Estimates, from a fitted model

compound | ML-estimated energy gap [eV]
KNd9Cd4Se18 is 1.92
MnSmP5O10 is 4.19
Cs0.744Zr0.186Se2 is 1.67
Er2NaBaAs2P is 0.95
SrLiN5O9 is 3.53
Fe2GeSe4 is 0.58
La2Te3WO12 is 3.67
FeAgOSe is 0.69
P3Al2 is 1.55
cubic PbS0.12Se0.88 [Fm-3m] is 0.22
PrKSiS4 is 3.53
EuCsGeO4 is 3.37
Ag3TlTiSe4 is 1.47
Li2S4W [I-42m] is 2.58
K0.7Rb3.3Bi2MnCl12 is 2.76
Lu0.47Dy0.53VO4 is 3.63